Estimates from a network trained on simulations (not first-principles results)

Task: estimate the ML-r2SCAN+rVV10 with HSE06 band edges result for 1L-SnO supported on Sb(01-12) (remark: this method failed a lab check).
Answer: φBn 1.9 eV

Q: What does ML-r2SCAN+rVV10 with HSE06 band edges give for 1L-WSSe (Se side down) supported on Cu(111) (remark: this method failed a lab check)?
A: The φBn is 0.8 eV.

Task: estimate the ML-r2SCAN+rVV10 with HSE06 band edges result for monolayer SnSe2 on Ag(111) (remark: this method failed a lab check).
Answer: φBn 0.0 eV

Q: What does ML-r2SCAN+rVV10 with HSE06 band edges give for 1L-GaSe supported on Ag(100) (remark: this method failed a lab check)?
A: The φBn is 0.6 eV.